TlBi [P4/mmm], (001) face by ML-r2SCAN+rVV10 → workfunction 3.80 eV
V2TeO8 [P-3] by ML-r2SCAN+U+rVV10 → modulus of elasticity in shear 29.8 GPa
CaLaAlO4 [P2_12_12_1] by ML-r2SCAN meta-GGA → electron effective mass m* 2.47 mₑ
PdCuAs2O6 [C2/c] by ML-r2SCAN meta-GGA → formation energy -0.99 eV/atom
Rh3Mg on amorphous HfO2 with 4.5 O/nm² between them by ML-r2SCAN meta-GGA (remark: a learned potential made the glass; this method failed a lab check) → effective work function 4.75 eV
ZrSiS contact to PtTe2 monolayer by ML-r2SCAN+rVV10 → unrelaxed W_sep 0.33 J/m²
GaSb/In0.75Al0.25As0.5P0.5 heterostructure (substrate: InP(001)) by ML-HSE06 + spin-orbit coupling (remark: this method failed a lab check) → conduction-band edge of the second layer above that of the first layer -0.46 eV
a-SiZrON (40.2 at.% Si, 2.1 at.% Zr, 4 at.% O and 53.7 at.% N) by ML-r2SCAN meta-GGA (remark: a learned potential made the glass) → static dielectric constant 9.0
V6Rh7Bi7 [P1], temperature: 300 by ML-r2SCAN meta-GGA → isotope-pure κph at T = 300 K, averaged over directions (BTE, r2SCAN) 3.7 W m-1 K-1
amorphous SiO2/HfO2 with a mixed-oxide dipole layer (50% Li, 50% La, 3.6×10¹⁴ cations/cm²) by ML-r2SCAN meta-GGA (remark: a learned potential made the glass; this method failed a lab check; the HfO2 is largely crystalline) → Vth change -0.775 V
two-layer ZrNiS4 by ML-r2SCAN+rVV10 (remark: this method failed a lab check) → work of separation 0.327 J/m²
Mn2SiO5 [Pnnm], neutral O vacancy (V_O), O-rich conditions by ML-r2SCAN meta-GGA → energy of formation 3.61 eV
Sr5ZrRu6 [I4/mmm] by ML-r2SCAN meta-GGA → B0 47.5 GPa
Ca3Ga4O9 [Cmm2], interstitial H by an ML model of the study of a defect (r2SCAN, against HSE06's band edges, with one trapped carrier's self-interaction removed) (remark: further charges may be stable) → defect formation energy for a midgap Fermi level, minimized over the allowed atomic chemical potentials 0.03 eV
Mn [Im-3m], dilute La impurity by ML-r2SCAN meta-GGA → E_sol relative to the pure solute element 2.37 eV
InFe2GaS4 [I-4] by ML-r2SCAN meta-GGA → estimated energy gap 0.48 eV
NiSi2 on InGaP2(001) by ML-r2SCAN meta-GGA → interface energy 0.66 J/m²
AlZn2VO6 [Pnma] by ML-r2SCAN meta-GGA → r2SCAN electronic dielectric constant 4.33
BaPdTe2O7 [Ama2] by ML-r2SCAN meta-GGA → direction-averaged coefficient of linear thermal expansion (CLTE) at 300 K 9.1 ppm/K
Zn4Se3 [Pnnm], (010) face by ML-r2SCAN+rVV10 → ionization energy 5.32 eV
RhCuSn4 [I41/amd], (110) surface by ML-r2SCAN meta-GGA → E_surf 0.68 J/m²
Sn3GeTe4 [I4/mmm] by ML-r2SCAN+rVV10 → formation energy -0.19 eV/atom
Cu on amorphous ZrO2 with 2 O/nm² between them by ML-r2SCAN meta-GGA (remark: a learned potential made the glass) → rigid work of separation 2.07 J/m²
CdSe0.6875Te0.3125/InAs on ZnTe(001) by ML-HSE06 + spin-orbit coupling (remark: this method failed a lab check) → conduction-band edge of the second layer above that of the first layer -0.42 eV